# Machine-learning estimates for possibly hypothetical materials (not first-principles results)

We ran ML-r²SCAN on ScSrSi4N7 (#186) (T/K = 300) and found that its isotopically pure lattice thermal conductivity is 12.0 W/(m K). When Bi2CdO4 (#227) is calculated with ML-r²SCAN, the mean lattice thermal conductivity with one isotope of each element at 300 K by the Boltzmann equation in r2SCAN is 3.3 W/(m K). We ran ML-r2SCAN+U on Nb2NiO6 (#2) (T/K = 300) and found that its isotopically pure lattice thermal conductivity is 7.1 W/(m K). When InCsSb4 (#5) (T/K = 300) is calculated with ML-r²SCAN, the isotopically pure lattice thermal conductivity is 0.78 W/(m K). When Dy2CoS2O14Te2 (#2) (T/K = 300) is calculated with ML-r2SCAN+U, the isotopically pure lattice thermal conductivity is 1.58 W/(m K). We ran ML-r2SCAN+rVV10 on Ba4P2Te (#122) (T/K = 300) and found that its isotopically pure lattice thermal conductivity is 1.23 W/(m K). We ran ML-r²SCAN on SnHf3O8 (#215) (T/K = 300) and found that its isotopically pure lattice thermal conductivity is 3.4 W/(m K). We ran ML-r²SCAN on YTa5Sn7Pt7 (I-4) (temperature: 300) and found that its mean lattice thermal conductivity with one isotope of each element at 300 K by the Boltzmann equation in r2SCAN is 8.8 W/(m K). When kesterite-type SnCdCu2S4 is calculated with ML-r²SCAN, the mean lattice thermal conductivity with one isotope of each element at 300 K by the Boltzmann equation in r2SCAN is 5.8 W/(m K). We ran ML-r²SCAN on CrCa4N4 (#2) (T/K = 300) and found that its isotopically pure lattice thermal conductivity is 4.6 W/(m K). We ran ML-r²SCAN on CaZnP14 (P1) (temperature: 300) and found that its mean lattice thermal conductivity with one isotope of each element at 300 K by the Boltzmann equation in r2SCAN is 1.37 W/(m K). We ran ML-r²SCAN on Cu5O2(NbO4)2 (P-1) (at 300 K) and found that its isotopically pure lattice thermal conductivity is 2.71 W/(m K). We ran ML-r2SCAN+rVV10 on Mg2PI (Pna21) (temperature: 300) and found that its mean lattice thermal conductivity with one isotope of each element at 300 K by the Boltzmann equation in r2SCAN is 1.21 W/(m K). We ran ML-r²SCAN on Si2Ge4C3O18 (#74) (T/K = 300) and found that its isotopically pure lattice thermal conductivity is 7.2 W/(m K). We ran ML-r2SCAN+rVV10 on Cr2ScK3S6 (#12) (T/K = 300) and found that its isotopically pure lattice thermal conductivity is 5.4 W/(m K). When WAlLiSiN4 (#160) (temperature: 300) is calculated with ML-r²SCAN, the mean lattice thermal conductivity with one isotope of each element at 300 K by the Boltzmann equation in r2SCAN is 106 W/(m K).